ML estimates for real and hypothetical materials (not simulated directly)

ML-r2SCAN with HSE06 band edges run on cubic barium magnesium tungstate (Fm-3m, no. 225), chlorine replacing oxygen (Cl_O), under the most favorable growth conditions for the defect (remark: further charges may be stable) finished: midgap formation energy = 1.3 eV
ML-r2SCAN+rVV10 with HSE06 band edges run on orthorhombic silicon diselenide (010) on α-CdP2(100), lattice match 2 finished: band offset VBM(SiSe2) − VBM(CdP2) = -1.6 eV
ML-r2SCAN with HSE06's shift run on melt-quenched amorphous Al0.86Ta0.14O1.64 (remark: a learned potential made the glass; this method failed a lab check) finished: predicted E_g (Tauc) = 5.2 eV
ML-r²SCAN run on amorphous silicon aluminum tantalum oxynitride (Al/(Si+Al+Ta) = 0.04, Ta/(Si+Al+Ta) = 0.04, N/(N+O) = 0.06) (remark: a learned potential made the glass) finished: predicted bandgap energy with band tails included = 3.8 eV
ML-r²SCAN run on orthorhombic Sm4GaSbS9 (Aea2, no. 41) finished: average electron effective mass = 2.5 m_0
an ML model of a learned potential run on melt-quenched amorphous Se0.55S0.29Si0.16 finished: volumetric mass density = 3.0 g/cm^3
ML-DD-RSH-CAM run on rhombohedral ordered MgBr0.5Cl1.5 (R-3m, no. 166), sulfur replacing chlorine (S_Cl) (remark: further charges may be stable) finished: (+1/0) charge transition level above the VBM = 2.3 eV
ML-r2SCAN+rVV10 run on C18H16ClNO (R3m) finished: average electron effective mass = 6 m_0
ML-r2SCAN+rVV10 run on orthorhombic silver tetrabromomercurate (Pnma, no. 62) (remark: without LO-TO splitting) finished: top zone-centre optical mode = 184 cm⁻¹
ML-r²SCAN run on amorphous Zn83Al12S5 oxide (remark: a learned potential made the glass) finished: static relative permittivity = 11
ML-r²SCAN run on orthorhombic RuCa3 (Pmmn, no. 59) finished: resistivity ρ at 300 K = 29 μΩ·cm
ML-r²SCAN run on tetragonal Ba3TaGaSiMoO12 (110) surface (P4_2nm, no. 102), from the bulk band edges finished: IP = 6.0 eV
ML-r²SCAN run on rhombohedral AgIn5Zr2(BO3)8 (10-14) surface (R-3, no. 148) finished: IP = 6.0 eV
ML-r²SCAN run on interface between largely disordered Sc3Ni and amorphous zirconia (remark: a learned potential made the glass) finished: work of adhesion W_ad for rigid separation = 5.0 J/m²
ML-HSE06 with spin–orbit coupling run on MgS0.875Te0.125/ZnSe0.75Te0.25 on Ge(110) (remark: this method failed a lab check) finished: band offset VBM(MgS0.875Te0.125) − VBM(ZnSe0.75Te0.25) = -1.1 eV
ML-r2SCAN with HSE06's shift run on amorphous Al41Ta33Zr26 oxide (remark: a learned potential made the glass; this method failed a lab check) finished: predicted E_g (Tauc) = 5.0 eV
ML-r2SCAN+rVV10 run on platinum(111) deposited on C-terminated Ti3AlC(111) (remark: this method failed a lab check) finished: interface separation energy = 5.2 J/m²
ML-r²SCAN run on monoclinic Ru3P4 (Pm, no. 6) finished: formation energy = -0.6 eV per atom
ML-r2SCAN with HSE06 band edges run on ZnAlAsSe (R3m), Si on Al's site, in the growth that favours it most (remark: further charges may be stable) finished: midgap formation energy = 0.4 eV
ML-r2SCAN+rVV10 run on CaGeO3 (R-3c), (10-14) surface finished: surface energy γ = 1.4 J/m²
ML-r²SCAN run on rhombohedral La7MgGa5Ni6 (R3m, no. 160) finished: shear modulus G = 21 GPa
ML-r²SCAN run on melt-quenched amorphous BNH (atomic ratio B:N:H = 46:33:21, 1.960 g/cc) (remark: a learned potential made the glass) finished: static relative permittivity = 6.0
ML-r2SCAN with hybrid band edges run on amorphous Ga0.7Ba0.3O1.35 on ML molybdenum disulfide (remark: a learned potential made the glass; this method failed a lab check) finished: electron barrier height = 2.0 eV
ML-r²SCAN run on Bi2TiO5 (Pnma), at 300 K finished: lattice contribution to thermal conductivity in the isotopically pure limit = 1.6 W/(m·K)
ML-HSE run on LaCuO2 (P63/mmc) finished: ε_∞ = 4.1
an ML model of the study of adsorption in HSE06 (starting from r2SCAN's structures) run on cubic MnCuZn2 (110) surface (Fm-3m, no. 225) finished: E_ads of NH3 (HSE06) = -0.6 eV
ML-r2SCAN+rVV10 run on RbTl2Cd3SBr4F3 (R-3m) finished: effective hole mass = 1.7 m_0
ML-r²SCAN run on tetragonal SrMg2ZnSn (I4mm, no. 107) finished: formation energy = -0.4 eV per atom
ML-r²SCAN run on orthorhombic Na4Al4As3PO2 (Pmm2, no. 25) finished: optical dielectric constant calculated with r2SCAN = 5.4
ML-r2SCAN+rVV10 run on monoclinic Ba6Al4GaSn3 (Cc, no. 9) finished: bulk elastic modulus = 33 GPa
ML-HSE run on orthorhombic Ca5Sn2As6 (Pbam, no. 55), lithium replacing calcium (Li_Ca) (remark: further charges may be stable) finished: (0/-1) charge transition level above the VBM = 0.0 eV
ML-r2SCAN+rVV10 run on Ga2Te3 (C2/m) finished: formation energy = -0.3 eV per atom